A (0 1 0) slab of FeReO₄(CO₃) (No. 45) was studied in ML-r²SCAN+rVV10, where its E_vac − E_VBM equals 7.81 eV.